CdIn2Se2Te2 in C2 by ML-r²SCAN+rVV10 and r²SCAN → magnitude of the piezoelectric charge constant under hydrostatic pressure 0.33 pC/N
AcIS in P2_1/c by ML-hybrid DFT (HSE06) → estimated band gap in the presence of spin-orbit coupling 3.83 eV